ML-r2SCAN+rVV10 gives the (0 1 0) facet of monoclinic CdLi6Ge3Te2Se4S4 in Pc a surface energy σ of 0.4 J/m2.

ML-DFT-r2SCAN gives the (101) surface of NdMnPS in P4/nmm a surface energy σ of 1.0 J/m2.